Estimates, from a fitted model

# ML-estimated thermal conductivity [W/(m K)]
RbSmCrIn5S11 = 0.91
LaFe4Ti12 = 4.31
Cd2Sn = 37.8
NaGe0.99Ni0.01P = 3.50
SnInSe3 = 0.91
AgAl0.99Ga0.01Te2 = 1.18
SeF6 = 1.47
Ga0.59In0.41P = 16.0
Sc1.1Eu0.02Ir0.98Sb0.9 = 5.2
Cd3Sb3Mo2P2 = 2.15
hexagonal Si5P4 (P63mc) = 18.9
Hf0.2V0.8Si2 = 16.5
CaVS3 = 1.02
Sr2HoSbS6 = 0.81
K2TiO3 = 2.32
TaMnS3 = 4.52
NaTm6BO11 = 1.98
NaYZrF8 = 1.48
Gd3AlO6 = 3.06
Eu2Hf2O7 = 2.76
BaFCaSbS3 = 0.86
ScFe4AsPdPt = 10.7
InTeBr5 = 0.52
CuBiSPd = 9.1